Machine-learning estimates for materials that may not exist (not simulated directly):

With ML-GGA-PBEsol, we obtain for TiMn11Ge3Si (Cm) an estimated VBM–CBM gap of 0.00 eV.

With ML-r2SCAN+rVV10 with HSE06 band edges, we obtain for monolayer InSe/PtTe (remark: this method failed a lab check) an n-type Schottky barrier height of 0.69 eV.

With ML-r²SCAN, we obtain for B at the Al position (B(Al)) in hexagonal aluminum nitride (No. 186) (remark: further charges may be stable) a charge-state transition level (0/+) referenced to the VBM of 0.43 eV.

Calculations on the (404̄1) facet of hexagonal CN₄V₃ (No. 187) with ML-r²SCAN yield a γ_surf of 2.22 J/m^2.

With ML-r2SCAN with HSE06 band edges, we obtain for an In antisite on the Cu site (In(Cu)) in monoclinic CdCu₂In₂S₅ (No. 8) (remark: further charges may be stable) a charge-state transition level (0/+) referenced to the VBM of 0.96 eV.

Calculations on triclinic Al₈As₁₂Ga₃Sb (No. 1) with ML-r²SCAN yield an estimated VBM–CBM gap of 0.42 eV.

Calculations on LaScO₃(010) with a Sb(0001) overlayer with ML-r2SCAN+rVV10 (remark: this method failed a lab check) yield an interface separation energy of 0.79 J/m^2.

With ML-r2SCAN and r2SCAN+rVV10, we obtain for chalcopyrite silver aluminum telluride an ε(0) of 9.4.